{"compound": "monoclinic AuO₄Sb", "space_group": "Cc", "method": "ML-r2SCAN+rVV10", "E_coh with spin-orbit coupling [eV per atom]": 3.84}
{"compound": "BiAlPoCl4", "space_group": "I-4", "method": "ML-r²SCAN", "band gap Eg neglecting spin-orbit coupling (r2SCAN) [eV]": 2.06}
{"compound": "Ta₂GaC(0001) deposited on Si(100)", "method": "ML-r2SCAN+rVV10 with HSE06 band edges", "remark": "this method failed a lab check", "hole barrier height [eV]": 0.71}
{"compound": "monoclinic chromium cobalt phosphide (Cr₂CoP₃)", "space_group": "Pm", "method": "ML-r²SCAN", "F_vib(600 K) [meV per atom]": -70}
{"compound": "C2/m Nb2Se(001) on Ccce ISn4(110)", "method": "ML-r2SCAN+rVV10", "V_CPD [eV]": -0.44}
{"compound": "tetragonal chromium tin vanadium oxide (CrSnVO₆)", "space_group": "P4₂nm", "method": "ML-PBEsol+U", "highest figure of merit for piezoelectric energy harvesting [GPa]": 3.31}
{"compound": "orthorhombic yttrium molybdenum germanide (YMo₄Ge₂)", "space_group": "Pnnm", "method": "ML-r²SCAN", "reflectance at 633 nm [%]": 54.6}
{"compound": "orthorhombic B₁₃C₂Li", "space_group": "Imma", "method": "ML-r2SCAN shifted to the HSE06 gap", "estimated onset energy in excess of the band gap Eg [eV]": 0.413}